# Approximate values from a learned model for real and hypothetical materials (not simulated directly)

When RbBa₂Na₃Cd₂As₄ (P2₁, #4) is calculated with ML-r2SCAN+rVV10, the E_form is -0.8 eV per atom.
When Hf₁₀Zr₃Sn₂₃ (Im-3m, #229) is calculated with ML-PBEsol, the E_form is -0.3 eV per atom.
We ran ML-vdW-DF-cx on Sc₆MoIr₂O₁₅ (P2₁/c, #14) and found that its E_form is -2.8 eV per atom.
When CaYAgS₃ (C2/m, #12) is calculated with ML-r2SCAN+rVV10, the E_form is -1.9 eV per atom.